triclinic Ni8Pt6Ga in P-1, (01-1)-oriented surface by ML-DFT (r2SCAN) => surface formation energy 1.77 J m⁻²
melt-quenched amorphous 94.2TiO2-5.8Al2O3 (mol%) by ML-r2SCAN+rVV10 (remark: a learned potential made the glass) => Young's modulus 128 GPa
melt-quenched amorphous Si22Ge19Se59 by ML-hybrid DFT (HSE06) (remark: a learned potential made the glass) => estimated band gap excluding tail states 2.42 eV
triclinic Mg3ZnPd3S10 in P-1, (1-20)-oriented surface by ML-RPBE => ΔE_O (RPBE) 1.06 eV
monoclinic FrAg2Ga3Al4Se12 in P21, temperature: 300 by ML-DFT (r2SCAN) => mean κ_lat at room temperature with no phonon–isotope scattering (r2SCAN phonon BTE) 0.68 W/mK
C2/c ZnSiO3(100) on P21/c La2SiO5(100) by ML-r2SCAN+rVV10 with HSE06 band edges => VBM of ZnSiO3 relative to La2SiO5 -0.40 eV
BPO4 in I-4, C on O's site by ML-r2SCAN with HSE06 band edges (remark: further charges may be stable) => acceptor ionization energy (0/1-) 5.63 eV
cubic CdSe(110) on top of AlP(110) by ML-r2SCAN+rVV10 with HSE06 band edges => VBM of CdSe relative to AlP -0.02 eV
trigonal Y4Ni15Pd3Pt2 in P3m1 by ML-DFT (r2SCAN) => estimated band gap 0.00 eV
Pt3Ag on amorphous Al2O3 with 7 O/nm² between them by ML-DFT (r2SCAN) (remark: a learned potential made the glass) => work of separation with slabs frozen at the interface geometry 1.85 J m⁻²
melt-quenched amorphous 90.7SiO2-7.1Al2O3-2.2Y2O3 (mol%) by ML-hybrid DFT (HSE06) (remark: a learned potential made the glass) => estimated E_gap (incl. tail states) 6.11 eV
trigonal MoGe3P5 in P-3m1 by ML-r2SCAN+rVV10 (remark: without LO-TO splitting) => maximum zone-center phonon frequency (no LO-TO splitting) 434 cm⁻¹
tetragonal TbMn2Au4 in I4/mmm by ML-DFT (r2SCAN) => rigidity modulus 37.3 GPa
hexagonal Sr3CaTiWO9 in P63mc by ML-hybrid DFT (HSE06) => static dielectric constant ε_0 23.1
tetragonal Sr2MnRh4Si3 in P-4m2 by ML-DFT (r2SCAN) => estimated band gap 0.00 eV
hexagonal Ta4AlTl3O16 in P-6, single Al ↔ Ta site swap, charge: 0 by ML-DFT (r2SCAN) => ΔE for site exchange of a nearby atom pair 0.62 eV